All values below are estimates from a machine-learned model of what the named method would give, not calculations or measurements. Some random noise has been added.

Our ML-HSE06 estimate of the defect-defect binding energy for the nearest-neighbour configuration of substitutional H on the O site and an extra Cu atom between lattice sites in α-quartz SiO2 (remark: all defects neutral) is about 2.6 eV.
For one Ag atom in an interstitial position at the interface of Ge(110) with an overlayer of CaGe (remark: an idealized interface), the segregation energy per atom (most stable interface position minus a position inside the semiconductor) expected from ML-r2SCAN is -1.0 eV.
Turning to the Mn_i defect and Cu at a site normally held by Si side by side in 4H-SiC, the ML-HSE06 binding energy (cost of moving the two defects far apart, all species neutral) amounts to 4.1 eV.
The predicted neutral binding energy (referenced to the two isolated neutral defects, positive if pairing is favoured) for the nearest-neighbour pair of As substituting for Ge and interstitial Li in germanium, using ML-HSE06, is 0.40 eV.
Going by ML-r2SCAN, the bulk-to-interface segregation energy for the TaSi2/SiGe(110) interface with one N atom in place of a host Si atom (remark: an idealized interface) should be -2.18 eV.
This section concerns an extra Nb atom between lattice sites at the interface that Si(001) forms with NiGe (remark: an idealized interface), whose interface segregation energy (lowest-energy interface site minus semiconductor bulk site) in ML-r2SCAN is -2.0 eV.
System: the GaTe3V cluster in Si (Fd-3m); functional: ML-HSE06; total association energy (energy released when the vacancy and all dopants come together, all species neutral): about 9.57 eV.
Estimated neutral-pair binding energy for the nearest-neighbour pair of substitutional La on the Si site and Cu at an interstitial site in silicon (ML-HSE06): 2.17 eV.
According to ML-HSE06, the capture energy (drop in energy on adding one neutral interstitial to the neutral cluster) for an extra Pt atom between lattice sites bound to a vacancy whose nearest neighbours include four Se in Ge equals 1.8 eV.
